# Predictions of a model fitted to DFT for possibly hypothetical materials (not calculations)

We ran ML-r2SCAN+rVV10 with HSE06 band edges on the body-centered cubic lithium(100)/triclinic HZO(101) [baddeleyite (-101)] interface (remark: this method failed a lab check) and found that its barrier height ΦBn is 0.56 eV.
We ran ML-r2SCAN on glassy Ga2O3–SiO2–GeO2 (34.2 mol% Ga2O3, 33.6 mol% SiO2, 32.2 mol% GeO2) (remark: a learned potential made the glass) and found that its ε(0) is 7.8.